# A fitted model's guesses for known or invented materials (not simulated directly)

## Ga9Sn2Bi3O20 [P2_1/c]
ML-r2SCAN results
estimated bandgap energy: 2.8 eV

## FeYb2O4 [Pnma]
ML-r2SCAN results
estimated bandgap energy: 0.0 eV

## Y2InTe9Ir5 [Amm2]
ML-r2SCAN+rVV10 results
estimated bandgap energy: 0.0 eV

## Ir4Zn3Al [P4/mmm]
ML-r2SCAN results
estimated bandgap energy: 0.0 eV

## Sr2NiBiO6 [P2_1/c]
ML-r2SCAN results
estimated bandgap energy: 0.1 eV

## MgV2La3As3 [Imm2]
ML-r2SCAN results
estimated bandgap energy: 0.0 eV

## Au24Pt16Ga9 [R3m]
ML-PBEsol results
estimated bandgap energy: 0.0 eV

## Ba2PuHfO6 [I4/m]
ML-r2SCAN results
estimated bandgap energy: 1.2 eV

## YbZnIn [P6_3/mmc]
ML-r2SCAN results
estimated bandgap energy: 0.0 eV

## Cs2CaPu3O12 [P2_1/m]
ML-r2SCAN+U results
estimated bandgap energy: 1.2 eV

## La7Co4Ge4Pd3Pt [Immm]
ML-r2SCAN results
estimated bandgap energy: 0.0 eV

## Li2BrF [P3m1]
ML-r2SCAN results
estimated bandgap energy: 5.5 eV

## Ru2InSn [Fm-3m]
ML-r2SCAN results
estimated bandgap energy: 0.0 eV

## U2Cd3Te3Se10 [Cmcm]
ML-r2SCAN+rVV10 results
estimated bandgap energy: 0.2 eV

## LaAl44Si15 [P4/m]
ML-r2SCAN results
estimated bandgap energy: 0.0 eV

## ScZnGaAl [Pmmm]
ML-r2SCAN results
estimated bandgap energy: 0.0 eV